This document contains no calculations or measurements, only machine-learned estimates of what each named method would give. Some random noise has been added.

The ML-predicted r2SCAN+rVV10 result for the interfacial work of separation of Zn(0001) deposited over chromium impurities at 5.7e14 cm⁻² on molybdenum disilicide-type MoSi2(110) (remark: this method has passed no lab check, and failed one on pairs that react) is about 3.0 J/m2.
Q: What is the ML-predicted HSE06 total binding energy (fully separated minus clustered, neutral charge states throughout) for a vacant site bordered by one Sn and three Al in substitutional positions in α-Ge? A: 2.4 eV.
ML-predicted HSE06 predicts the pair binding energy (energy cost of separating the pair) for neutral pair from neutral constituents for the hydrogen–silicon complex (H(N)–Si(N)) in wurtzite GaN (P6₃mc, #186) to be 1.44 eV.
Within ML-predicted HSE06, the binding energy (positive if they attract) (between neutral defects) for Re on Si's site next to interstitial Mn in diamond cubic Si (Fd-3m) comes to 1.97 eV.
We report the ML-predicted r2SCAN+rVV10 work of separation (relaxed separated slabs minus the joined interface, per unit area, with the impurity on its preferred side) for Bi(0001) bonded to Ti-terminated 211 MAX-type Ti2AlN(0001) with 2.5e14 titanium atoms per square centimetre in between (remark: this method has passed no lab check, and failed one on pairs that react) as 2.61 J/m2.
